Estimates for ideal, clean interfaces

With ML-estimated r2SCAN+rVV10, we obtain for Bi2Ir2O7(111)/SrMg2As2(0001) (remark: this method failed a lab check: work of separation) an ideal work of separation (W_sep) of 1.84 J/m2.
Calculations on YbHg(111)/TmTl(111) with ML-estimated r2SCAN+rVV10 yield an ideal work of separation (W_sep) of 2.35 J/m2.
With ML-estimated r2SCAN+rVV10, we obtain for P21/m HfTe3(001) on Pnma LaInO3(110) (remark: this method failed a lab check: work of separation) an ideal work of separation (W_sep) of 0.39 J/m2.
With ML-estimated r2SCAN+rVV10, we obtain for ThTe(111)/Na2Se(111) (remark: this method failed a lab check: work of separation) an ideal work of separation (W_sep) of 0.62 J/m2.
With ML-estimated r2SCAN+rVV10, we obtain for LaRu2(110)/Nd2O2Se(01-11) (remark: this method failed a lab check: work of separation) an ideal work of separation (W_sep) of 1.56 J/m2.
With ML-estimated r2SCAN+rVV10, we obtain for MoP(0001)/rhombohedral Ga2O3(0001) (remark: this method failed a lab check: work of separation) an ideal work of separation (W_sep) of 2.2 J/m2.
Calculations on SrPd2(100)/SrF2(110) with ML-estimated r2SCAN+rVV10 (remark: this method failed a lab check: work of separation) yield an ideal work of separation (W_sep) of 0.78 J/m2.
With ML-estimated r2SCAN+rVV10, we obtain for P6222 CrSi2(10-10) on Pnnm OsSb2(110) an ideal work of separation (W_sep) of 2.61 J/m2.
Calculations on MgPd(100)/CaO(100) with ML-estimated r2SCAN+rVV10 (remark: this method failed a lab check: work of separation) yield an ideal work of separation (W_sep) of 0.92 J/m2.
Calculations on SrHg(100)/Gd2BiO2(101) with ML-estimated r2SCAN+rVV10 yield an ideal work of separation (W_sep) of 1.58 J/m2.
Calculations on WB(112)/IrGe4(10-11) with ML-estimated r2SCAN+rVV10 yield an ideal work of separation (W_sep) of 2.56 J/m2.
Calculations on Ta(100)/SrF2(110) with ML-estimated r2SCAN+rVV10 (remark: this method failed a lab check: work of separation) yield an ideal work of separation (W_sep) of 0.72 J/m2.
Calculations on Ru7B3(11-20)/Li2AgSb(110) with ML-estimated r2SCAN+rVV10 (remark: this method failed a lab check: work of separation) yield an ideal work of separation (W_sep) of 2.68 J/m2.
With ML-estimated r2SCAN+rVV10, we obtain for NbSi2(0001)/hexagonal YSi2(11-20) an ideal work of separation (W_sep) of 2.35 J/m2.
With ML-estimated r2SCAN+rVV10, we obtain for DyNiSb(110)/ScNiBi(110) an ideal work of separation (W_sep) of 2.73 J/m2.
Calculations on Zr(0001) on Cu2O(111) (cuprite structure) with ML-estimated r2SCAN+rVV10 (remark: this method failed a lab check: a work of adhesion's change between two substrates) yield a separation work of 4.49 J/m2.